The numbers that follow are not calculations or measurements: all are machine-learned estimates of what the specified method would give. Some random noise has been added.

The value we adopt for the surrogate HSE06 pairing energy (isolated neutral defects minus neutral pair, positive if bound) of Br substituting for S directly beside Re substituting for Zn in zinc-blende ZnS is 0.0 eV.
Using surrogate HSE06, we find that the binding energy for Ag at a site normally held by Al as a nearest neighbour of Bi on the Al sublattice in θ-Al2O3 (remark: all defects neutral) is 4.27 eV.
Surrogate HSE06 | one As atom in place of a host O atom paired with one Zr atom in an interstitial position at nearest-neighbour distance in Si2N2O | complex binding energy (sum of the two neutral formation energies minus that of the neutral pair) | 4.8 eV
Turning to Mg at a site normally held by Al paired with a single Pd interstitial at nearest-neighbour distance in LaAlO3, the surrogate HSE06 neutral complex binding energy amounts to 4.53 eV.
As for a single Bi atom replacing Al directly beside the H interstitial in θ-Al2O3, the association energy (energy released on pairing, with all species neutral) with surrogate HSE06 comes out at 1.39 eV.
Our surrogate HSE06 estimate of the association energy (energy released on pairing, with all species neutral) for a single Pd interstitial trapped at a vacant O site in rutile TiO2 is about 1.6 eV.
For a system consisting of one Ba atom in place of a host B atom adjacent to Re substituting for B in BN (P63/mmc) (remark: all defects neutral), the surrogate HSE06 pairwise binding energy is 2.0 eV.
Applied to one Pd atom in an interstitial position and F at a site normally held by N in adjacent positions in the bulk hexagonal BN lattice (remark: all defects neutral), surrogate HSE06 gives the defect-pair binding energy as 4.50 eV.
For Zr at a site normally held by Zn and the Hf interstitial in adjacent positions in the zinc-blende ZnS lattice, surrogate HSE06 gives the pair binding energy (energy of the isolated neutral defects minus that of the neutral pair) as 0.9 eV.
Based on surrogate HSE06, the pairing energy (isolated neutral defects minus neutral pair, positive if bound) for the nearest-neighbour configuration of the Mo interstitial and a single Ta atom replacing Ge in GeO2 (P3121) is estimated at -0.4 eV.
Surrogate HSE06 predicts the pair binding energy for a pair of adjacent defects in β-Si3N4 comprising a single N vacancy and substitutional Pd on the Si site (remark: all defects neutral) to be 5.97 eV.
What does surrogate HSE06 give for the pair binding energy (energy of the isolated neutral defects minus that of the neutral pair) of the nearest-neighbour pair of the Pd_B substitutional defect and vanadium substituting for B in cubic BN? 1.63 eV.
